Calculated results with some random noise added

{"compound": "wurtzite AlN", "space_group": "P6₃mc, hexagonal", "system": "Si-vacancy pair (Si_Al–Vac_N)", "method": "approximate HSE06 hybrid DFT", "binding energy of the complex for Si_Al• + Vac_N× → (Si_Al-Vac_N)• (positive if bound) [eV]": 0.2}
{"compound": "monoclinic Ga₂O₃", "system": "Ca-H pair (Ca_Ga–Hᵢ)", "method": "approximate HSE06 hybrid DFT", "binding energy of the complex for Ca_Ga× + Hᵢ• → (Ca_Ga-Hᵢ)• (positive if bound) [eV]": 0.41}
{"compound": "monoclinic ZrO₂", "space_group": "P2₁/c, monoclinic", "system": "Si-O pair (Si_Zr–Oᵢ)", "method": "approximate HSE06 hybrid DFT", "binding energy of the complex for Si_Zr× + Oᵢ′′ → (Si_Zr-Oᵢ)′′ (positive if bound) [eV]": 0.78}
{"compound": "h-BN", "space_group": "P6₃/mmc, hexagonal", "system": "Al-B pair (Al_B–B_N)", "method": "approximate HSE06 hybrid DFT", "binding energy of the complex for neutral defects (positive if bound) [eV]": 0.45}
{"compound": "2H-WS₂", "space_group": "P6₃/mmc, hexagonal", "system": "Re-vacancy pair (Re_W–Vac_W)", "method": "approximate HSE06 hybrid DFT", "remark": "Re_W–v_W(-3) may not be converged; the donor level of Re_W is probably too deep; v_W(-3) may not be converged", "binding energy of the complex for Re_W× + Vac_W′′′ → (Re_W-Vac_W)′′′ (positive if bound) [eV]": 1.44}
{"compound": "A-La₂O₃", "system": "N-Y pair (N_O–Y_La)", "method": "approximate HSE06 hybrid DFT", "remark": "the host may rearrange around N_O–Y_La(+3); the host may rearrange around N_O(+3); N_O(+3) may not be converged", "binding energy of the complex for N_O••• + Y_La× → (N_O-Y_La)••• (positive if bound) [eV]": 0.76}
{"compound": "hexagonal GaN", "system": "B-Ga pair (B_Ga–Gaᵢ)", "method": "approximate HSE06 hybrid DFT", "remark": "B_Ga–Ga_i(+3) has rearranged away from the named sites", "binding energy of the complex for B_Ga× + Gaᵢ••• → (B_Ga-Gaᵢ)••• (positive if bound) [eV]": 3.52}
{"compound": "HfZrO4", "space_group": "Pc", "system": "Ga on Hf's site next to Y on Hf's site, an ordered alloy", "method": "approximate HSE06 hybrid DFT", "binding energy of the complex for Ga_Hf× + Y_Hf′ → (Ga_Hf-Y_Hf)′ (positive if bound) [eV]": 0.26}